ML-r2SCAN+rVV10 with HSE06 band edges predicts that Pt(001) on YF3(111) (β-YF3 structure) has an n-SBH of 5.18 eV.
ML-r2SCAN with HSE06 band edges predicts that an interstitial copper atom in palladium sulfide PdS (P4_2/m) (remark: further charges may be stable) has a transition level ε(+1/0) measured from the VBM of 0.82 eV.
ML-r2SCAN+rVV10 predicts that I-42m Zr3GeO8(001) on Cc Ga2S3(010) (remark: this method failed a lab check) has a work of separation (WoS) of 0.86 J/m^2.
ML-r²SCAN gives the (210) surface of CrN (Fm-3m) (from the bulk band edges) an ionization potential of 4.34 eV.
ML-r²SCAN predicts that Sr4SiSe2 (C2/m) has a K_0 of 31.6 GPa.
ML-r²SCAN gives intermetallic Sr2RhIr (Amm2) an elastic shear modulus of 23.7 GPa.
ML-r²SCAN gives the (0001) facet of copper gallium silicide CuGa2Si (R3m) a DFT-r2SCAN OOH adsorption energy of 3.15 eV.
ML-HSE06+SOC gives the AlSb–SiGe (Ge content 31.25%) heterointerface (substrate: Si(001)) (remark: this method failed a lab check) an electron barrier from AlSb into Si0.6875Ge0.3125 of 0.13 eV.
ML-r2SCAN+rVV10 gives melt-quenched amorphous nitrogen-hydrogen (36 at.% N and 64 at.% H, mass density 1.812 g cm⁻³) (remark: a learned potential made the glass) an elastic modulus of 63 GPa.
ML-r2SCAN+rVV10 with HSE06 band edges predicts that Cd(0001)/GaPO4(01−12) has an n-SBH of 2.28 eV.
ML-r2SCAN+rVV10 with HSE06 band edges gives a cubic SrTe(100)/orthorhombic Mg2SiO4(100) heterostructure a hole barrier from SrTe into Mg2SiO4 of 3.12 eV.
ML-r²SCAN predicts that the (110) facet of copper aluminum selenide Cu3AlSe4 (I-42m) has a work function Φ of 5.77 eV.
ML-r2SCAN+rVV10 gives melt-quenched amorphous hafnium lutetium titanium oxynitride (Lu/(Hf+Lu+Ti) = 0.11, Ti/(Hf+Lu+Ti) = 0.04, N/(N+O) = 0.5) (remark: a learned potential made the glass) a mass per unit volume of 9.86 g/cc.
ML-HSE06+SOC gives In0.6875Al0.25Ga0.0625As/InP on In0.375Ga0.625As(001) (remark: this method failed a lab check) a hole barrier from In0.6875Al0.25Ga0.0625As into InP of 0.39 eV.
ML-HSE06 predicts that W2O8As (P2_12_12_1) has a predicted band gap of 0.03 eV.
ML-r²SCAN predicts that Zn in dilute solid solution in Cu has an E_sol relative to the pure solute element of -0.26 eV.
ML-r2SCAN+rVV10 predicts that the (111) facet of magnesium molybdenum oxide Mg3MoO6 (P2_1/c) has a surface energy per unit area of 1.29 J/m^2.
ML-r²SCAN predicts that YZrSc2Al9Pt2 (Cmmm) has an elastic shear modulus of 78 GPa.
ML-r²SCAN gives a neutral Se vacancy in Dy3P2Se (P-3m1) (Se-rich) a defect formation enthalpy ΔH_f of 4.78 eV.
ML-r2SCAN+rVV10 predicts that C8H7CaFO6 (Cc) has a m_h* of 11.5 m_e.
ML-HSE06 gives nitrogen on the tellurium site in GeTe2O6 (P2_1/c) (remark: further charges may be stable) an acceptor ionization energy (0/−1) of 2.09 eV.
ML-r²SCAN gives CaZn2TeO6 (P2_1/c) an electron effective mass of 0.37 m_e.
ML-HSE06+SOC gives Zn0.4375Cd0.5625Se/In0.5Ga0.5As on Zn0.5Cd0.5Se(001) (remark: this method failed a lab check) a hole barrier from Zn0.4375Cd0.5625Se into In0.5Ga0.5As of -0.83 eV.
ML-r²SCAN gives amorphous C75Mg25 oxide (remark: a learned potential made the glass) a static dielectric constant of 5.43.
ML-r²SCAN gives MgSrAsH (R-3m) a m_h* of 0.79 m_e.
ML-r2SCAN with HSE06 band edges predicts that Nb6C5 on ZnO(10-10) (remark: this method failed a lab check) has an n-SBH of -0.09 eV.
ML-r2SCAN with hybrid band edges gives an AlGaAs2 channel with an a-Tm0.8Y0.2O1.5 dielectric (remark: a learned potential made the glass; this method failed a lab check; 4f levels left out) an electron injection barrier of 1.14 eV.
ML-r2SCAN+U predicts that Re2TcO6 (P-31m) has a m_h* of 1.10 m_e.
ML-r²SCAN predicts that intermetallic MoAg7 (P6_322) has a mean linear CTE at 300 K of 17.7 10⁻⁶/K.
ML-r2SCAN+rVV10 predicts that melt-quenched amorphous C-Ga (40 at.% Ga, balance C, mass density 2.759 g cm⁻³) (remark: a learned potential made the glass) has a ΔE_f of 0.37 eV per atom.
ML-r²SCAN gives Li3As2Al5 (R-3m) a predicted band gap of 0.00 eV.
ML-r2SCAN+rVV10 predicts that Ge3Sb4 (Cmmm) has an elastic shear modulus of 30.0 GPa.